# Properties predicted by machine learning (not simulated directly)

ML-r2SCAN+D3 predicts that glassy Si₂₃As₃S₇₄ (at.%) (remark: a learned potential made the glass) has a formation energy E_f of -0.44 eV/atom.

ML-r2SCAN predicts that glassy Ta₀.₆₈Al₀.₃₂O₁.₉₉N₀.₁₃ (remark: a learned potential made the glass) has a formation energy E_f of -2.84 eV/atom.

ML-r2SCAN+D3 predicts that glassy Ge₃₇Te₄₃Se₂₀ (at.%) (remark: a learned potential made the glass) has a formation energy E_f of -0.01 eV/atom.

ML-r2SCAN gives glassy Si₀.₄₆Sc₀.₄Ti₀.₁₄O₁.₅₇N₀.₁₆ (remark: a learned potential made the glass) a formation energy E_f of -3.04 eV/atom.

ML-r2SCAN gives glassy Si₀.₆₈Ta₀.₃₂O₁.₃₆N₀.₅₃ (remark: a learned potential made the glass) a formation energy E_f of -2.29 eV/atom.

ML-r2SCAN+D3 gives glassy Ge₂₄Si₉Sb₃₄S₃₃ (at.%) (remark: a learned potential made the glass) a formation energy E_f of -0.14 eV/atom.

ML-r2SCAN gives glassy SiO₂–Sc₂O₃ (79.5 mol% SiO₂, 20.5 mol% Sc₂O₃) (remark: a learned potential made the glass) a formation energy E_f of -3.14 eV/atom.

ML-r2SCAN+D3 predicts that amorphous Si32Sb13Se55 (remark: a learned potential made the glass) has a formation energy E_f of -0.26 eV/atom.

ML-r2SCAN+D3 predicts that amorphous Sb26As14S36Se24 (remark: a learned potential made the glass) has a formation energy E_f of -0.14 eV/atom.

ML-r2SCAN predicts that amorphous Si57Ti43 oxynitride with 37% N (remark: a learned potential made the glass) has a formation energy E_f of -2.18 eV/atom.

ML-r2SCAN+D3 gives glassy Si₂₂Sb₉Te₂₅S₄₄ (at.%) (remark: a learned potential made the glass) a formation energy E_f of -0.37 eV/atom.

ML-r2SCAN gives amorphous Si72Ta17Ti11 oxynitride with 39% N (remark: a learned potential made the glass) a formation energy E_f of -2.11 eV/atom.

ML-r2SCAN gives glassy Al₂O₃–SiO₂–Sc₂O₃ (38.3 mol% Al₂O₃, 49.6 mol% SiO₂, 12 mol% Sc₂O₃) (remark: a learned potential made the glass) a formation energy E_f of -3.14 eV/atom.

ML-r2SCAN gives glassy Si₀.₆₃Ta₀.₂₅Ti₀.₁₂O₁.₄₉N₀.₄₂ (remark: a learned potential made the glass) a formation energy E_f of -2.45 eV/atom.

ML-r2SCAN+D3 predicts that glassy Ga₆As₅₇S₃₇ (at.%) (remark: a learned potential made the glass) has a formation energy E_f of -0.06 eV/atom.

ML-r2SCAN predicts that glassy Al₀.₅₄Si₀.₃₆Sr₀.₁O₁.₃₅N₀.₁₈ (remark: a learned potential made the glass) has a formation energy E_f of -2.83 eV/atom.